Task: estimate the ML-HSE06 result for Ac(ClO$_{4}$)$_{3}$(10$\bar{1}$0) (P6$_{3}$/m) (from the bulk band edges).
Answer: ionization energy 10.3 eV

Task: estimate the ML-HSE06 result for La$_{4}$FeOS$_{6}$ (P6$_{3}$mc).
Answer: optical dielectric constant 6.2

Q: What does ML-r2SCAN with HSE06 band edges give for TaPt$_{2}$ in contact with indium phosphide (110) (remark: this method failed a lab check)?
A: The E$_{c}$ − E$_{F}$ at the interface is 0.3 eV.

Q: What does ML-r2SCAN and r2SCAN+rVV10 give for CsAg$_{2}$TaS$_{4}$ (Ama2)?
A: The static dielectric constant is 6.4.

Q: What does ML-r²SCAN give for TiIn$_{3}$N(211) (Pmn2$_{1}$)?
A: The surface energy is 0.6 J m-2.

Task: estimate the ML model of a dielectric-dependent hybrid + SOC result for the junction between β-Ga$_{0.75}$Al$_{1.25}$O$_{3}$ and β-Al$_{1.25}$In$_{0.25}$Ga$_{0.5}$O$_{3}$ on β-Al$_{1.5}$In$_{0.25}$Ga$_{0.25}$O$_{3}$($\bar{2}$01) (remark: this method failed a lab check).
Answer: conduction band offset ΔE$_{c}$ (positive if lower in the first layer) -0.3 eV

Task: estimate the ML-r²SCAN result for AgCdGaTe3 (R-3).
Answer: formation energy per atom -0.3 eV per atom

Q: What does ML-r²SCAN give for LaSi$_{2}$ (Cmcm)?
A: The Drude plasma energy ħΩ_p is 4.5 eV.

Q: What does ML-HSE06 on a learned potential's paths give for migration of the indium vacancy in In$_{4}$Al$_{2}$O (I4/mmm) (ion charge: 2, path: the easiest)?
A: The diffusion barrier is 0.4 eV.

Q: What does ML-HSE06 + SOC give for the junction between AlSb$_{0.25}$As$_{0.75}$ and Ga$_{0.1875}$In$_{0.8125}$P on GaAs(001) (remark: this method failed a lab check)?
A: The valence band offset ΔE$_{v}$ (positive if lower in the second layer) is 0.3 eV.

Q: What does ML-HSE06 give for ordered Hf$_{0.5}$Ti$_{0.5}$O$_{2}$ (P2$_{1}$2$_{1}$2)?
A: The optical dielectric constant is 5.0.

Q: What does ML-r²SCAN give for Y$_{4}$Ag$_{3}$Au$_{2}$ (Pmma)?
A: The estimated E$_{gap}$ is 0.0 eV.